Rough figures, taken from calculations and perturbed at random

* m-HfO2, nearest-neighbour pair of the Ca_Hf substitutional defect and an extra H atom between lattice sites: approximate HSE06 fixed-charge binding energy for Ca_Hf(-2) + H_i(-1) → Ca_Hf–H_i(-3) 0.08 eV
* sapphire (Al2O3), Zn_Al substitutional defect directly beside a vacancy on the Al sublattice: approximate HSE06 (remark: Zn_Al–v_Al(-4) may not be converged; Zn_Al–v_Al can rearrange into a lower defect; v_Al can rearrange into a lower defect) binding energy (attraction positive) for Zn_Al(-1) + v_Al(-3) → Zn_Al–v_Al(-4) -1.22 eV
* monoclinic ZrO2, nearest-neighbour pair of substitutional Ca on the Zr site and a vacancy on the O sublattice: approximate HSE06 binding energy of the -1 complex 0.99 eV
* germanium, C on Ge's site next to interstitial F: approximate HSE06 binding energy (positive if they attract) (C_Ge(0) + F_i(+1) → C_Ge–F_i(+1)) 0.71 eV
* cubic BAs [F-43m], nearest-neighbor pair of a C_As substitution and an As_B substitution: approximate HSE06 (remark: As_B–C_As(+1) can rearrange into a lower defect; As_B–C_As can rearrange into a lower defect) binding energy for E_F pinned at mid-gap 1.85 eV
* InGaZnO4 [P2/m], Al_Ga-O_i complex, an ordered alloy: approximate HSE06 pair binding energy (Al_Ga(0) + O_i(+1) + h⁺ → Al_Ga–O_i(+2)) 0.92 eV
* wurtzite ZnO, Ag_Zn-Ga_Zn pair: approximate HSE06 binding energy (attraction positive) for Ag_Zn(0) + Ga_Zn(+1) → Ag_Zn–Ga_Zn(+1) 0.67 eV
* beta-Si3N4 [P63/m], C_N-P_Si pair: approximate HSE06 fixed-charge binding energy (q = 0) 2.11 eV
* silicon, Ge on Si's site next to interstitial Cr: approximate HSE06 binding energy for E_F pinned at the valence band's top -0.05 eV
* bulk 2H-MoS2, single C atom replacing S and C occupying one S site on neighbouring sites: approximate HSE06 binding energy for all-neutral constituents 0.97 eV
* hexagonal La2O3, nearest-neighbour configuration of Hf substituting for La and a vacancy left by a missing O atom: approximate HSE06 binding energy of the -3 complex 0.56 eV
* ZB InP, first-neighbour pair formed by Si on the In sublattice and one Be atom in place of a host In atom: approximate HSE06 complex binding energy for total charge 0 0.1 eV
* rock-salt MgO, H_i defect as a nearest neighbour of F substituting for O: approximate HSE06 complex binding energy for total charge 0 1.66 eV
* 2H-WSe2 [P63/mmc], vacant W site directly beside Ta occupying one W site: approximate HSE06 energy lowering upon pairing, Ta_W(-1) + v_W(0) → Ta_W–v_W(-1) 0.35 eV
* HfSiO4 [I41/amd], Ti in place of one Hf atom next to the Si vacancy: approximate HSE06 (remark: Ti_Hf–v_Si(0) can rearrange into a lower defect; the host may rearrange around Ti_Hf–v_Si(0); Ti_Hf–v_Si can rearrange into a lower defect; v_Si(0) can rearrange into a lower defect; v_Si can rearrange into a lower defect) charge-neutral pair binding energy 1.04 eV
* zinc-blende SiGe [F-43m], Ga replacing a Si atom paired with P on the Ge site, an ordered alloy: approximate HSE06 Fermi-level-dependent binding energy at mid-gap 0.74 eV
* 4H-SiC, F on C's site next to a vacancy of Si: approximate HSE06 (remark: v_Si can rearrange into a lower defect) fixed-charge binding energy for F_C(+1) + v_Si(-2) → F_C–v_Si(-1) 4.61 eV
* rhombohedral LaAlO3, vacancy on the La sublattice directly beside one H atom in an interstitial position: approximate HSE06 (remark: the host may rearrange around v_La–H_i(+1)) fixed-charge binding energy (q = +1) 1.74 eV
* quartz (SiO2) [P3221], carbon on the silicon site paired with phosphorus substituting for silicon: approximate HSE06 binding energy in the neutral charge state 1.7 eV
* c-BN, complex of a C_N substitution and a V_B vacancy: approximate HSE06 (remark: C_N–v_B can rearrange into a lower defect) binding energy of the complex formed via C_N(-1) + v_B(0) → C_N–v_B(-1) 1.23 eV
* rutile SnO2, complex of Al at a Sn site and In replacing a Sn atom: approximate HSE06 energy gain upon Al_Sn(0) + In_Sn(-1) → Al_Sn–In_Sn(-1) -0.06 eV
* zinc-blende AlAs, nearest-neighbor pair of an aluminum vacancy and beryllium on the aluminum site: approximate HSE06 (remark: Be_Al–v_Al can rearrange into a lower defect; v_Al can rearrange into a lower defect) binding energy for Be_Al(-1) + v_Al(-2) → Be_Al–v_Al(-3) -0.32 eV
* β-Ga2O3 [C2/m], nearest-neighbor pair of the Ga vacancy and Zn in place of one Ga atom: approximate HSE06 (remark: Zn_Ga–v_Ga(-3) may not be converged; Zn_Ga–v_Ga can rearrange into a lower defect; the host may rearrange around v_Ga(-2); v_Ga can rearrange into a lower defect) energy lowering upon pairing, Zn_Ga(-1) + v_Ga(-2) → Zn_Ga–v_Ga(-3) -0.36 eV
* cubic GaP, nearest-neighbor pair of a Zn atom occupying a Ga site and Te replacing a P atom: approximate HSE06 binding energy of the neutral pair 2.43 eV